Rough figures, taken from calculations and perturbed at random

monoclinic HfO2 (P21/c), C on O's site next to interstitial Li by approximate hybrid DFT (HSE06) (remark: the host may rearrange around C_O–Li_i(+7); C_O–Li_i(+7) may not be converged; the host may rearrange around C_O(+6); C_O(+6) may not be converged) => binding energy of the complex (isolated defects minus complex) for C(O)^{••••••} + Li(i)^{•} -> (C(O)-Li(i))^{•••••••} -0.62 eV
gallium nitride GaN, complex of a substitutional Sc impurity at the Ga site and an interstitial Li atom (Sc(Ga)–Li(i)) by approximate hybrid DFT (HSE06) => binding energy of the complex (isolated defects minus complex) for neutral defects -0.23 eV
corundum (Al2O3), complex of a substitutional C impurity at the O site and a substitutional Y impurity at the Al site (CO–YAl) by approximate hybrid DFT (HSE06) => binding energy of the complex (isolated defects minus complex) for neutral defects 0.73 eV
monoclinic ZrO2, complex of a substitutional Nb impurity at the Zr site and a substitutional Sr impurity at the Zr site (NbZr–SrZr) by approximate hybrid DFT (HSE06) (remark: the host may rearrange around Nb_Zr–Sr_Zr(+2); a lower state of Nb_Zr–Sr_Zr(+2) may be missing; the host may rearrange around Sr_Zr(+2)) => binding energy of the complex (isolated defects minus complex) for Fermi level at the host's own trapped hole's level 0.39 eV
Si, complex of substitutional As and substitutional Se (AsSi–SeSi) by approximate hybrid DFT (HSE06) => binding energy of the complex (isolated defects minus complex) for As(Si)^{•} + Se(Si)^{×} -> (As(Si)-Se(Si))^{•} 0.72 eV